These calculated values have been blurred a little, so none is exact.

Here the conduction band offset Ec(Mg2SiO4) − Ec(Cu2CdGeSe4) for Pnma Mg2SiO4(101) on I-42m Cu2CdGeSe4(001) is given by approximate r2SCAN+rVV10 with HSE06 band edges as 4.29 eV.
Based on approximate dielectric-dependent hybrid with spin–orbit coupling, the valence band offset Ev(β-Al1.25Ga0.75O3) − Ev(β-AlGaO3) for β-Al1.25Ga0.75O3/β-AlGaO3 on β-Al1.25In0.25Ga0.5O3(001) (remark: this method failed a lab check: barrier for holes) is estimated at -0.11 eV.
Evaluating the E_form(vacancy) for vacancy-mediated Ti diffusion on the Pt sublattice in platinum (remark: The lowest form has the vacancy as far from the guest as the definition allows, so they may repel, and be kept together only by the definition) with approximate r2SCAN gives 0.70 eV.
At the approximate r2SCAN+rVV10 with HSE06 band edges level, the conduction band offset Ec(WSTe) − Ec(GaSe) for a bilayer with WSTe on top of gallium selenide is about 0.1 eV.
The value we adopt for the approximate r2SCAN+rVV10 work of interfacial separation of Pm-3m TiIr3(110) on Fddd Sc2Se3(001) (remark: this method failed a lab check: work of separation) is 2.71 J/m^2.
The predicted ΔE_seg (Al0.5Ga0.5As bulk → interface) for Sc substituting for Al or Ga at the Al0.5Ga0.5As/GaAs(001) interface (1.56 x 10^14 cm^-2), using approximate HSE06, is about 0.04 eV.
Q: What is the approximate r2SCAN work of separation W_sep without relaxation for largely disordered AlZr on amorphous Al2O3 with 4.5 O/nm² between them (remark: a learned potential made the glass)? A: about 2.35 J/m^2.
The approximate r2SCAN+rVV10 with HSE06 band edges prediction for the valence band offset Ev(Sb2Te3) − Ev(HfSSe) of a bilayer with HfSSe on top of antimony telluride (remark: this method failed a lab check: barrier for holes) is about 1.0 eV.
For the maximum E_saddle among steps that move the dopant for vacancy-mediated Ca diffusion on the Mg sublattice in magnesium oxide (-2 charge state), the approximate HSE06 value is 2.5 eV.
Approximate r2SCAN predicts the E_form(vacancy) for vacancy-mediated Ta diffusion on the Ru sublattice in ruthenium to be 3.2 eV.
The short answer is that the approximate HSE06 energy difference ΔE (As site in the 2nd GaAs atomic plane minus main interfacial site) for substitutional Sb on the As site at the Al0.25Ga0.75As/GaAs(001) interface (1.56 x 10^14 cm^-2) is 0.0 eV.
Evaluating the work of separation W_sep without relaxation for a-Al2O3 with an Al3Si metal gate (remark: a learned potential made the glass) with approximate r2SCAN gives 1.77 J/m^2.
In approximate r2SCAN, the impurity energy at the interface relative to the Si interior associated with C incorporated on Ge or Si sites at the boundary between the Ge layer and the underlying Si(110) (1.59 x 10^14 cm^-2) is -0.1 eV.
For migration of the Ru interstitial in gallium arsenide (neutral, unpaired electrons: 2) (remark: The search reached its limit of time before it had tried every likely hop, so a lower path is likelier than usual), the three-dimensional migration energy at the approximate HSE06 level of theory is about 0.87 eV.
